README: all listed values are machine-learned estimates of what the stated method would give and should not be cited as calculations or measurements. Some random noise has been added.

The ML-predicted r2SCAN data give the segregation energy (dopant energy at the best interface site minus that inside the semiconductor) for an extra Pt atom between lattice sites at the interface of Pb on Si(001) (remark: an idealized interface) as -2.0 eV.
With exchange and correlation described by ML-predicted r2SCAN, the work of separation (relaxed, with the impurity staying on whichever surface gives the lower energy) for the Ir(111)/Ru-ended caesium chloride-type RuSi(111) interface after the addition of 6.8 O atoms per square nanometre (remark: not checked against measurements) is 1.5 J/m².
If ML-predicted r2SCAN is used for the Sb(0001)/LaPO4(010) (monazite structure) boundary decorated with a sheet density of 9.3e14 Cl atoms per cm² (remark: not checked against measurements), the resulting work of adhesion (energy per area to part the interface into relaxed surfaces, leaving the impurity where the energy is lower) is 0.0 J/m².
Using ML-predicted HSE06, we find that the neutral-pair binding energy for O substituting for N and P on the N sublattice side by side in BN (F-43m) is 0.9 eV.
In the case of a layer of Cd(0001) on a substrate of CoSi(110) (FeSi structure) with a sheet density of 1.1e15 C atoms per cm² sandwiched between them (remark: not checked against measurements), the work of separation after relaxation from ML-predicted r2SCAN is 0.31 J/m2.
ML-predicted r2SCAN+rVV10 puts the relaxed work of separation for an overlayer of In(101) on Mo-ended Mo2B(001) (CuAl2 structure) with 5.4e14 atoms/cm² of Cl at the buried interface (remark: this method has passed no lab check, and failed one on pairs that react) at 0.85 J/m².
If you need the defect binding energy (pair and separate parts all uncharged, positive means bound) for one Cu atom in an interstitial position in the first coordination shell of the Bi-on-O substitution in Sc2O3 (Ia-3), ML-predicted HSE06 gives 3.58 eV.
As for TiAl(101) bonded to CaO(001) (rock salt structure) with 4.4 atoms of F per square nanometre in between (remark: this method failed a lab check: a work of adhesion's change between two substrates), the film-substrate work of separation (including relaxation, with the impurity remaining on the surface where it is more stable) with ML-predicted r2SCAN+rVV10 comes out at 0.8 J/m².
In this work, the energy of segregation (dopant at the optimal interface site minus dopant in the semiconductor) for an interface between V3Si and Ge(001) containing one Si atom in place of a host Ge atom (remark: an idealized interface) at the ML-predicted r2SCAN level is -0.54 eV.
